These calculated values have been blurred a little, so none is exact

With approximate HSE06, we obtain for Sn on Hf's site next to Y on Hf's site in monoclinic HfO2 [P21/c] a (1-/3-) CTL above the VBM of 5.1 eV.